Estimated by a model fitted to DFT

monoclinic HfO2 in P21/c, complex of the Ni_i defect and substitutional I on the O site at nearest-neighbour separation
functional: ML-predicted HSE06
binding energy for I_O(+1) + Ni_i(+1) → I_O–Ni_i(+2): 0.17 eV

4H-SiC, B_Si-Bi_C complex
functional: ML-estimated HSE06
remark: shallow levels aren't counted
energy of the +2/+1 transition above the valence band top: 0.13 eV